La vacancy in La2MoO6 [P212121] (in the growth that favours it most) was studied in ML-r2SCAN with HSE06 band edges (remark: further charges may be stable), where its formation energy with Fermi level in mid gap equals 2.5 eV.

Within ML-r2SCAN with HSE06 band edges, a Mo atom occupying an As lattice site (MoAs) in monoclinic Ga₂BaAs₂ [No. 10] (growth conditions most conducive to defect formation) (remark: further charges may be stable) is found to have a formation energy with Fermi level in mid gap of 2.9 eV.

Within an ML model of the study of a defect (r2SCAN, against HSE06's band edges), F on O's site in Sc2Ti2O7 [C2/m] (remark: further charges may be stable) is found to have a defect's formation energy in mid-gap, under the growth that favours it of -0.7 eV.

A vanadium atom occupying a Mg lattice site in monoclinic HgMg₂Se₃ [No. 9] (growth conditions most conducive to defect formation) was studied in ML-r2SCAN+rVV10 with HSE06 band edges (remark: further charges may be stable), where its formation energy with Fermi level in mid gap equals 0.8 eV.

A N atom occupying a Se lattice site (NSe) in orthorhombic ScYSe₃ [No. 62] (growth conditions most conducive to defect formation) was studied in ML-r2SCAN+rVV10 with HSE06 band edges (remark: further charges may be stable), where its formation energy with Fermi level in mid gap equals 1.3 eV.

Within ML-r2SCAN with HSE06 band edges, N on O's site in NaPO3 [P-1] (in the growth that favours it most) (remark: further charges may be stable) is found to have a formation energy with Fermi level in mid gap of 1.0 eV.

Within an ML model of the study of a defect (r2SCAN+rVV10, against HSE06's band edges), interstitial Au in As8S9 [P2/c] (remark: further charges may be stable) is found to have a defect's formation energy in mid-gap, under the growth that favours it of 1.1 eV.

Within ML-r2SCAN+rVV10 with HSE06 band edges, a Mg vacancy defect (VMg) in monoclinic Bi₇CdMg₁₅Rb₁₄As₁₅ [No. 15] (growth conditions most conducive to defect formation) (remark: further charges may be stable) is found to have a formation energy with Fermi level in mid gap of 1.2 eV.